Estimates for ideal, clean interfaces

hexagonal Ti₂GaC(0001) on tetragonal TiAl₃(112) was studied in ML-r2SCAN+rVV10, where its work of separation per unit area equals 3.9 J m⁻².
Within ML-r2SCAN+rVV10, stannite Ag₂ZnSnS₄(110) on cubic RbF(100) is found to have a work of separation per unit area of 0.3 J m⁻².
rock-salt HoS(100) on tetragonal BiOBr(001) was studied in ML-r2SCAN+rVV10 (remark: this method failed a lab check: work of separation), where its work of separation per unit area equals 0.9 J m⁻².
Within ML-r2SCAN+rVV10, P-3m1 TiTe2(0001) on R-3c AlF3(01-12) (remark: this method failed a lab check: work of separation) is found to have a work of separation per unit area of 0.2 J m⁻².
trigonal Sb₂Te(0001) on monoclinic NbSb₂(201̄) was studied in ML-r2SCAN+rVV10, where its work of separation per unit area equals 0.5 J m⁻².
Within ML-r2SCAN+rVV10, B2 TbMg(111) on hexagonal Tm(101̄0) is found to have a work of separation per unit area of 2.2 J m⁻².
Within ML-r2SCAN+rVV10, tetragonal Ta₂B(211) on orthorhombic FeAl₆(001) is found to have a work of separation per unit area of 4 J m⁻².
Within ML-r2SCAN+rVV10, Pm-3m TmAu(100) on R-3c IrF3(10-14) (remark: this method failed a lab check: work of separation) is found to have a work of separation per unit area of 5.2 J m⁻².
Within ML-r2SCAN+rVV10, hcp Tl(101̄0) on monoclinic La₂Si₂O₇(001) (remark: this method failed a lab check: work of separation) is found to have a work of separation per unit area of 0.6 J m⁻².
I4/mmm Pa(110) on P6422 TaSi2(0001) was studied in ML-r2SCAN+rVV10, where its work of separation per unit area equals 3.9 J m⁻².
Within ML-r2SCAN+rVV10, fcc Co(110) on orthorhombic Zn₂SnO₄(100) [spinel (110)] (remark: this method failed a lab check: work of separation) is found to have a work of separation per unit area of 2 J m⁻².
Within ML-r2SCAN+rVV10, α-MoB(001) on fcc Pt(100) is found to have a work of separation per unit area of 4.8 J m⁻².